ML-r2SCAN gives the (120) face of Hf4CoCu3 intermetallic in Pmm2 a surface energy of 1.90 J m⁻².
ML-r2SCAN gives NaHf2N3 (sodium hafnium nitride) in Immm a K_0 of 172 GPa.
ML-r2SCAN+rVV10 predicts that amorphous 95MgO·5ZrO2 (remark: a learned potential made the glass) has a tensile modulus of 125 GPa.
ML-r2SCAN+rVV10 with HSE06 band edges gives LaSeF(10-10)/Sr2NI(0001), lattice match 2 a valence band lineup (LaSeF measured from Sr2NI) of 0.67 eV.
ML-HSE06 gives the (001) surface of Mg2PbO4 in P4122 (from the bulk band edges) an ionization potential (IP) of 7.10 eV.
ML-r2SCAN+rVV10 gives Bi2S2Cl7 in P4/n a hole mass of 10.6 m0.
ML-r2SCAN with HSE06 band edges predicts that the point defect Li_Sr in SrBe2N2 (strontium beryllium nitride) in I4/mcm (remark: further charges may be stable) has a (−1/0) defect level above the top of the valence band of 0.52 eV.
ML-r2SCAN gives the (11-20) surface of CaTiO3 in R3c an ionization potential (IP) of 6.72 eV.